| Compound | Theory | Remark | Mass density (ρ) [g/cm³] |
|---|---|---|---|
| amorphous Si43Ca29B28 oxynitride with 19% N | ML-r2SCAN+rVV10 | a learned potential made the glass | 2.59 |
| a-Hf0.67Ca0.17Si0.16O1.83 | ML-r2SCAN+rVV10 | a learned potential made the glass | 7.30 |
| W0.68Hf0.32 metallic glass | ML-r2SCAN | a learned potential made the glass | 16.27 |
| a-Ge0.72In0.18Pb0.1O1.81 | ML-r2SCAN+rVV10 | a learned potential made the glass | 4.96 |
| Ta0.42Ga0.32Nb0.1P0.16 metallic glass | ML-r2SCAN | a learned potential made the glass | 11.31 |
| a-Si0.63P0.25Hf0.12O2.125 | ML-r2SCAN+rVV10 | a learned potential made the glass | 2.93 |
| a-AlPZrOxNy (Al:P:Zr = 47:36:17, O:N = 95:5) | ML-r2SCAN+rVV10 | a learned potential made the glass | 3.26 |
| a-Ag0.27Si0.57Te0.16 | ML-r2SCAN+rVV10 | a learned potential made the glass | 5.31 |
| amorphous Bi71Si17Mo12 oxide | ML-r2SCAN+rVV10 | a learned potential made the glass | 7.36 |
| a-SiLaOxNy (Si:La = 54:46, O:N = 83:17) | ML-r2SCAN+rVV10 | a learned potential made the glass | 4.65 |
| a-Pb0.71Ta0.22Ba0.07O1.33 | ML-r2SCAN+rVV10 | a learned potential made the glass | 8.05 |
| a-In0.11Te0.5Se0.39 | ML-r2SCAN+rVV10 | a learned potential made the glass | 5.42 |